Estimates, from a fitted model

ML-estimated formation enthalpy [eV/atom]:
intermetallic Ag7Sn -0.03
trigonal sodium cerium antimonide (Na2CeSb2) (P-3m1) -0.8
gallium carbide (Ga3C) 0.05
BaCdSi -0.39
tin palladium sulfide (SnPdS) -0.58
cobalt rhodium oxide (Co0.3Rh2.7O4) -1.0
tantalum niobium boride (Ta0.9Nb0.1B2) -0.67
chromium titanium oxide (Cr2.61Ti0.39O6) -2.3
cubic LiBrO3 (P2_13) -0.73
potassium neodymium oxide (KNdO2) -2.9
molybdenum vanadium carbide (Mo0.2V1.8C0.86) -0.47
TaLiHF7 -3.0
Rb2NO6Cl -0.9
Ti3Mn2Bi4Sb -0.34
niobium phosphide (Nb5P3) -0.9
titanium tantalum hydride (Ti0.98Ta0.02H1.5) -0.45
TeTi2O6 -2.5
CsTeSe -0.78
Li3CoF6 -2.8
hexagonal intermetallic Mo2.15Pt1.85 (P6_3/mmc) -0.30
intermetallic Ni2AlIn -0.43
gadolinium copper tungsten oxide (Gd2Cu4W2O13) -2.1
CuMgGe2O6 -2.0
hafnium titanium oxide (HfTi2O6) -3.4
intermetallic La0.8Ca0.2Cu2 -0.17
gadolinium indium ruthenium oxide (Gd3InRu4O12) -2.2
MnH2S2 -0.53
intermetallic Fe0.25Re0.75Pt3 -0.12
Hg3S4 -0.19
Si3Ni2O8 -2.5
lutetium fluoride (LuF) -2.8
tin potassium telluride (SnK3Te4) -0.9